Approximate values from a learned model for real and hypothetical materials (not first-principles results)

We ran ML-DFT-HSE06 on W₂SiO₆(111) (C2/m) (from the bulk band edges) and found that its E_vac − E_VBM is 5.39 eV.
When MgFeSn₂(010) (Cmcm) is calculated with ML-DFT-r2SCAN, the E_vac − EF is 3.80 eV.
We ran ML-DFT-r2SCAN on Ag₂HgGeO₄ (Fmm2) and found that its bulk modulus B is 83 GPa.
We ran ML-DFT-r2SCAN on Fr14K8Pu7PdF45 (Fm-3m) and found that its effective hole mass is 48 m₀.
We ran ML-r2SCAN+rVV10 on TlYO2 (Fmmm) and found that its bulk modulus B is 69 GPa.
We ran ML-DFT-r2SCAN on CuFeBiS₄ (Imma) and found that its heat of formation is -0.35 eV per atom.
We ran ML-DFT-r2SCAN on amorphous Fe₅₃Co₁₇Hf₃₀ alloy (remark: a learned potential made the glass; the modulus is about 15% above a fully relaxed glass's) and found that its modulus of elasticity is 126 GPa.
We ran ML-DFT-PBEsol on FeCo5Al6 (Cmmm) and found that its intrinsic resistivity at 300 K is 6.2 micro-ohm cm.
When AgGa2PSe2 (I-4m2) is calculated with ML-r2SCAN, without spin-orbit coupling, over all directions, the electron effective mass is 0.105 m₀.
When the amorphous SiO₂/HfO₂ interface modified by an oxide layer of 75 at.% In and 25 at.% C on a cation basis is calculated with ML-DFT-r2SCAN (remark: a learned potential made the glass; this method failed a lab check; the HfO2 is largely crystalline), the Vth shift is -0.155 V.
We ran ML-DFT-r2SCAN on YPt₂In₂ (P4/mbm) and found that its G-modulus is 38.8 GPa.
We ran an ML model of a dielectric-dependent hybrid with spin–orbit coupling on β-In0.5Ga1.5O3/β-Al0.25Ga1.75O3 on β-Ga2O3(001) (remark: this method failed a lab check) and found that its valence band offset (β-In₀.₅Ga₁.₅O₃ relative to β-Al₀.₂₅Ga₁.₇₅O₃) is 0.11 eV.
We ran ML-r2SCAN with HSE06 band edges on the point defect Hᵢ in Rb₂Ni₂PtS₄ (Fmmm) (remark: further charges may be stable) and found that its acceptor ionization energy (-/0) is 1.75 eV.
We ran ML-DFT-r2SCAN on Bi in Ag at 450 K and found that its grain boundary segregation free energy is -0.36 eV.
We ran ML-DFT-HSE06 on Mo on V's site in Sr3V2O8 (R-3m) (remark: further charges may be stable) and found that its (0/+) CTL above the VBM is 4.34 eV.
When CsRbZnI₄ (P2₁/m) is calculated with ML-r2SCAN+rVV10, the electron effective mass is 0.40 m₀.
When the (201) surface of Tb2Rh3Sn5 (Pm) is calculated with ML-r2SCAN+rVV10, the specific surface energy is 1.27 J/m^2.
We ran ML-DFT-r2SCAN on ScNi₂Zn₁₀(112) (Cmcm) and found that its E_vac − EF is 4.20 eV.
When a-Al₀.₄₅Y₀.₂₈Si₀.₂₇O₁.₃₇₉N₀.₁₇ is calculated with ML-r2SCAN+rVV10 (remark: a learned potential made the glass), the modulus of elasticity is 119 GPa.
We ran ML-r2SCAN+rVV10 on amorphous 28.3Nb₂O₅–50TeO₂–18.4SiO₂–3.3Al₂O₃ (mol%) (remark: a learned potential made the glass) and found that its ΔE_form is -2.25 eV per atom.
When ZrZnCu (P4/nmm) is calculated with ML-r2SCAN, from the Fermi surface, the ⟨ħω_p⟩ is 4.70 eV.
When the point defect Ag_Cd in Cu₂CdSnSe₂S₂ (C2) (growth conditions most conducive to defect formation) is calculated with ML-r2SCAN with HSE06 band edges (remark: further charges may be stable), the energy of defect formation with the Fermi level at the gap centre is 0.40 eV.
When a-Ge₄₆Te₄₃Se₁₁ is calculated with ML-r2SCAN+rVV10 (remark: a learned potential made the glass), the ΔE_form is 0.03 eV per atom.
When an Au(111) contact to ML WSSe (Se side down) is calculated with ML-r2SCAN+rVV10 with HSE06 band edges (remark: this method failed a lab check), the barrier height ΦBn is 1.15 eV.
When La₂Sn (Pnma) is calculated with ML-DFT-r2SCAN, the ωp is 1.73 eV.
We ran ML-DFT-HSE06 on GaSnIn (R3̄m) and found that its predicted E_gap is 0.00 eV.
We ran ML-DFT-r2SCAN on Li₃CaY₂V₆Ag₆ (P3m1) and found that its predicted E_gap is 0.00 eV.
We ran ML-r2SCAN+rVV10 with HSE06 band edges on the point defect Ga_Zn in ordered Mg₀.₅Zn₀.₅Se (Cm) (growth conditions most conducive to defect formation) (remark: further charges may be stable) and found that its energy of defect formation with the Fermi level at the gap centre is -0.10 eV.
We ran ML-DFT-HSE06 on the (010) surface of C9H14N2O2S2 (P-1) (from the bulk band edges) and found that its E_vac − E_VBM is 5.76 eV.
We ran ML-r2SCAN+U on Rb₂KGaF₆(111) (Fm3̄m) and found that its specific surface energy is 0.44 J/m^2.
We ran ML-DFT-r2SCAN on LiCd2InS4 (C2/m) and found that its predicted E_gap is 1.75 eV.
When HfGeO₄(112) covered by Re(0001) is calculated with ML-r2SCAN+rVV10 with HSE06 band edges, the barrier height ΦBn is 2.69 eV.